monoclinic MgO3Si (space group C2/c, #15) was studied in ML-r²SCAN, where its G equals 79 GPa.